Neural-network predictions for materials that may not exist (not first-principles results)

With an ML model of the study of a defect (r²SCAN, against HSE06's band edges, with one trapped carrier's self-interaction removed), we obtain for the hydrogen interstitial (H_i) in alumotantite (AlTaO4) (remark: further charges may be stable) a defect's formation energy in mid-gap, under the growth that favours it of 0.1 eV.

Calculations on a selenium-on-calcium antisite (Se_Ca) in Ca2Y2Se5 (P-3m1) with ML-r²SCAN+rVV10 with HSE06 band edges (remark: further charges may be stable) yield a transition level above valence band (+1/0) of 0.5 eV.

Calculations on Ti4PdIn (Cmmm) with ML-r2SCAN meta-GGA yield a shear modulus of 53 GPa.

Calculations on Ag3TaSe4 (P-43m) with ML-r2SCAN meta-GGA yield a static dielectric constant of 5.4.

Calculations on a V (110) coating on PbWO4 (101) with ML-r²SCAN+rVV10 (remark: this method failed a lab check) yield a work of separation of 1.9 J/m².

Calculations on phosphorus at the sulfur position (P_S) in Sb2OS2 (P-1) (at the chemical potential limit most favorable to the defect) with ML-r²SCAN+rVV10 with HSE06 band edges (remark: further charges may be stable) yield a formation energy with Fermi level in mid gap of 1.4 eV.

Calculations on glassy Al20.3Ti7.4Sr7Si4.3O60.9 with ML-r2SCAN meta-GGA (remark: a learned potential made the glass) yield a formation energy of -3.2 eV/atom.

With ML-r2SCAN meta-GGA, we obtain for glassy Hf13.2La9.1Si7Ti5.6O65.2 (remark: a learned potential made the glass) a static dielectric constant of 18.